* cubic MgSe(100)/monoclinic Nb2O5(100) heterostructure: ML-r²SCAN+rVV10 with HSE06 band edges hole barrier from the film into the substrate 3.01 eV